Estimated by a model fitted to DFT

Compound, Symmetry, System, Theory, Migration barrier [eV]
SiC, P63mc, "Zn migration by the vacancy mechanism, 4H, on Si's site, paired with a vacancy of Si, charge +2", ML-estimated r2SCAN, 3.84